Estimates, from a fitted model

compound | ML-estimated static dielectric constant
Sr2DyNbHo0.0108Ce0.0072O6.036 (Fm-3m, #225) = 32.6
CdN2 = 10.9
Bi0.75Y0.25NbCu0.007V0.006O4.022 = 62
Rb3GaAsP = 10.5
SrCdS2 = 14.2
Y4Si3O12 = 9.3
Ba2TbNbCe0.018O6.006Cl0.03 (I4/m) = 40.3
Ba3Nb2CdO9 = 57
Ca0.92Mg0.08Co0.92Al0.16Si1.92O6 = 8.3
Hf2Al2Cu2O9 = 12.2
K5In3Sn2S6O21 = 9.0
Ca0.79Tb0.21MnO3.036 = 28.4
LaLuS3 = 20.6
AlS (P63/mmc, #194) = 8.6